Estimated by a model fitted to DFT

film of Cd (0001) on N-terminated Ti3AlN (111)
functional: surrogate r2SCAN+rVV10
remark: this method has passed no lab check, and failed one on pairs that react
interfacial work of separation: 1.5 J/m^2